Neural-network predictions for real and hypothetical materials:

[ML-DD-r2SCANH] CsLaS₂ (space group No. 194): estimated band gap = 4.08 eV